Estimated by a model fitted to DFT

formula  method  remark  work of separation (WoS) [J m⁻²]
CoSn<sub>2</sub>(110) on PrAlO<sub>3</sub>(0001)  ML-estimated r²SCAN+rVV10  this method failed a lab check: work of separation  0.92
Pd<sub>13</sub>Te<sub>3</sub>(111) on TlSbTe<sub>2</sub>(01-12)  ML-estimated r²SCAN+rVV10  this method failed a lab check: work of separation  2.12
Im-3m Ir3Ge7(100) on P6/mmm VB2(10-12)  ML-estimated r²SCAN+rVV10  -  3.6
Fm-3m LaBi(100) on R-3m NaScO2(10-14)  ML-estimated r²SCAN+rVV10  this method failed a lab check: work of separation  0.67
PtSn<sub>2</sub>(110) on YF<sub>3</sub>(111)  ML-estimated r²SCAN+rVV10  this method failed a lab check: work of separation  0.4
BaNb<sub>4</sub>O<sub>6</sub>(001) on CoPt(001)  ML-estimated r²SCAN+rVV10  -  1.96
V<sub>3</sub>Ge(111) on hexagonal BN(0001)  ML-estimated r²SCAN+rVV10  this method failed a lab check: work of separation  0.99
Ag(100) on PtGe(001)  ML-estimated r²SCAN+rVV10  -  1.97